Within ML-PBEsol with spin–orbit coupling, rhombohedral SiNiSn3 (R32) is found to have a room-temperature resistivity of 23.2 uOhm cm. orthorhombic SrSnBi2 (Pccm) was studied in ML-r2SCAN meta-GGA, where its room-temperature resistivity equals 72 uOhm cm. Within ML-r2SCAN meta-GGA, hexagonal SrYPt2As2 (P6_3/mmc) is found to have a room-temperature resistivity of 32.1 uOhm cm. Within ML-r2SCAN meta-GGA, monoclinic Ga2Ti4N3 (Cm) is found to have a room-temperature resistivity of 52 uOhm cm. cubic Cu9Si3NiAgPt2 (Pm-3m) was studied in ML-PBEsol with spin–orbit coupling, where its room-temperature resistivity equals 13.5 uOhm cm. Within ML-DFT (PBEsol), Mg4IrCu (I422) is found to have a room-temperature resistivity of 17.5 uOhm cm. hexagonal Nb6NiAl2 (P-62m) was studied in ML-r2SCAN meta-GGA, where its room-temperature resistivity equals 54 uOhm cm. Within ML-r2SCAN meta-GGA, orthorhombic SrGa (Pnma) is found to have a room-temperature resistivity of 70 uOhm cm. tetragonal Sc7Ni2Zn (P4/mbm) was studied in ML-r2SCAN meta-GGA, where its room-temperature resistivity equals 208 uOhm cm. Within ML-r2SCAN meta-GGA, Fe7ZrO4 (P1) is found to have a room-temperature resistivity of 106 uOhm cm. cubic LiHf3In6Si2Pt4 (Fm-3m) was studied in ML-r2SCAN meta-GGA, where its room-temperature resistivity equals 53 uOhm cm. Within ML-r2SCAN meta-GGA, monoclinic MnFe2Ge3 (P2_1) is found to have a room-temperature resistivity of 86 uOhm cm. tetragonal HfTh2 (I4_1/amd) was studied in ML-r2SCAN meta-GGA, where its room-temperature resistivity equals 35.4 uOhm cm. tetragonal HoCo2Si2 (I4/mmm) was studied in ML-DFT (PBEsol), where its room-temperature resistivity equals 12.9 uOhm cm. tetragonal LaScAs (P4/nmm) was studied in ML-PBEsol with spin–orbit coupling, where its room-temperature resistivity equals 62 uOhm cm. cubic LaPd (Pm-3m) was studied in ML-r2SCAN meta-GGA, where its room-temperature resistivity equals 23.0 uOhm cm.